# Properties predicted by machine learning (not first-principles results)

crystal & symmetry & case & theory & remark & ε(−1/0) − Ev [eV] \\
\hline
monoclinic SrSi₂AsO₇ & No. 15 & Al replacing Si & ML-r2SCAN with HSE06 band edges & further charges may be stable & 1.45 \\